Calculated results with some random noise added

According to approximate HSE06, the La_Hf substitutional defect with substitutional N on the O site as its nearest neighbour in polar orthorhombic HfO2 has a reaction energy gain for La_Hf(-1) + N_O(+2) → La_Hf–N_O(+1) of 0.9 eV.
At the approximate HSE06 level, the Be_Ga substitutional defect with a vacancy on the Ga sublattice as its nearest neighbour in β-Ga2O3 in C2/m (remark: Be_Ga–v_Ga can rearrange into a lower defect; the host may rearrange around v_Ga(-2); v_Ga can rearrange into a lower defect) shows a binding energy evaluated at mid-gap of -0.28 eV.
According to approximate HSE06, P migration by the interstitial mechanism in SiO2 in P3221 (α-quartz, charge -1) has a migration barrier (along [0 0 1]) of 1.66 eV.
At the approximate HSE06 level, Ti occupying one Zr site next to one Sr atom in place of a host Zr atom in monoclinic ZrO2 in P21/c (remark: the host may rearrange around Sr_Zr–Ti_Zr(0); the host may rearrange around Sr_Zr(0)) shows a binding energy with pair and constituents neutral of 0.95 eV.
At the approximate HSE06 level, O on N's site next to Sc on Al's site in wurtzite AlN shows a E(+1/0) − E_VBM of 4.9 eV.
According to approximate HSE06, the Sn_In-O_i pair in bixbyite In2O3 has a +2/+1 thermodynamic level (from VBM) of 0.84 eV.
According to approximate HSE, the complex formed by a substitutional P impurity at the Si site and a substitutional vanadium impurity at the Si site in 4H-SiC (remark: at or just beyond a band edge in HSE06) has an acceptor ionization energy (0/-) of 3.5 eV.
At the approximate HSE06 level, a complex of a C atom occupying an Al site and Si substituting for Al in α-Al2O3 shows a CBM-referenced depth of ε(+2/+1) of 4.01 eV.
At the approximate HSE06 level, the Si-on-B substitution immediately neighbouring the Si-on-B substitution in bulk hexagonal BN shows a transition level above valence band (+2/+1) of 2.16 eV.
According to approximate HSE06, C at a Ga site paired with Fe on the Ga site in wurtzite GaN has an energy released by the reaction C_Ga(+1) + Fe_Ga(0) → C_Ga–Fe_Ga(+1) of -0.42 eV.
According to approximate HSE06, Au at a Si site paired with a Ge atom occupying a Si site in diamond cubic Si in Fd-3m has a binding energy with pair and constituents neutral of 0.17 eV.
According to approximate HSE06, Mo on W's site next to O on S's site in bulk 2H-WS2 has a E_B (neutral) of 0.09 eV.